Estimates, from a fitted model

Columns: ML-estimated thermal conductivity [W/(m K)]; ML-estimated nanoindentation hardness [GPa]; ML-estimated formation enthalpy [eV per atom]; ML-estimated θ_D [K]
BaAl2GeS6 is 1.01 4.7 -1.37 292
Hf5Mo4W3C12 is 18.5 18 -0.55 555
Cu0.68Tl0.3In0.5Al0.5Te2 is 1.01 1.9 -0.42 185
TlAg9S5 is 0.219 0.53 -0.14 150
C2.7V0.3BrF2 is 1.52 2.1 -0.79 181
MgSb is 2.90 1.9 -0.37 248
Cu0.45Ag0.45Na0.05InTe2 is 1.34 1.5 -0.32 171
Sr12Be17O29 is 4.59 7.6 -3.13 544
Ga2Fe is 3.23 4.8 -0.16 401
Ga2GeLi2Se6 is 2.04 2.9 -0.84 238
C2H6SSi is 4.63 1.5 -0.21 256
H4K2O6Te is 1.27 1.2 -1.41 315
HoSeP is 2.38 4.6 -1.58 309
Ca1.004Mg0.0982Mn0.003Zn0.8838Fe0.011C2O6 is 3.61 3.8 -2.12 514
GdSbCo is 3.66 4.6 -0.74 266
KZnHg3Cl9 (P-6c2) is 0.358 0.62 -1.12 130
Li5LuO4 is 5.5 4.7 -2.56 596
Pb0.72Ba0.28Se is 0.72 0.9 -0.99 177
Cs2SiPbO5 is 1.13 2.9 -2.06 218
Rb3HSe is 1.01 0.72 -0.87 162
Rb3CoCl5 is 0.95 0.72 -1.88 174
LuScTiCdO6 is 2.44 9 -3.20 448
Ho0.04Tm0.96As is 4.31 5.1 -1.60 294
AgIn4.95Al0.05S8 is 2.38 2.5 -0.69 236